Values estimated by a neural network (not first-principles results):

the amorphous SiO$_{2}$/HfO$_{2}$ interface modified by an oxide layer of 75 at.% P and 25 at.% Be on a cation basis was studied in ML-r2SCAN (remark: a learned potential made the glass; this method failed a lab check; the HfO2 is largely crystalline), where its threshold voltage shift ΔV$_{th}$ equals -0.312 V.
Within ML-r2SCAN, monoclinic lithium triniobate (LiNb$_{3}$O$_{8}$) (C2/c) (at 300 K) is found to have a lattice thermal conductivity without isotope scattering of 2.71 W m-1 K-1.
Pb2TeI2 (Cc) was studied in ML-r²SCAN+rVV10, where its shear modulus equals 9.2 GPa.
a-Al$_{26.7}$Si$_{15}$O$_{35}$N$_{23.3}$ was studied in ML-HSE06 (remark: a learned potential made the glass), where its predicted band gap including tail states equals 4.15 eV.
the (001) triclinic GdLiP$_{2}$S$_{6}$ surface (P$\bar{1}$) was studied in ML-r²SCAN+rVV10, where its γ$_{surf}$ equals 0.22 J/m2.
Within ML-r2SCAN, tetragonal Ir$_{6}$RuFe (P4/mmm) is found to have a Drude plasma frequency of 5.22 eV.
Within ML-r²SCAN+U, monoclinic V$_{9}$Mg$_{3}$P$_{7}$O$_{38}$ (P2$_{1}$/c) (at 300 K) is found to have a lattice thermal conductivity without isotope scattering of 4.2 W m-1 K-1.
Within ML-r²SCAN+rVV10 with HSE06 band edges, Fm-3m LiF(100) on R-3m MgCN2(01-12) is found to have a valence-band edge of LiF above that of MgCN$_{2}$ of -4.15 eV.
The (11-23) surface of LiBeTiF7 (R3) (from the bulk band edges) was studied in ML-r2SCAN, where its IP equals 10.74 eV.
Within ML-r2SCAN, the (210) cubic Cu$_{4}$ZrGa surface (F$\bar{4}$3m) is found to have a γ$_{surf}$ of 1.67 J/m2.
Within ML-r2SCAN, a (110)-oriented orthorhombic Zn₂CsAsP₂ surface (Pnma) is found to have a γ$_{surf}$ of 0.42 J/m2.
Cu with P in solid solution (650 K) was studied in ML-r2SCAN, where its free energy change per solute atom on segregation from the bulk to grain boundaries equals -0.85 eV.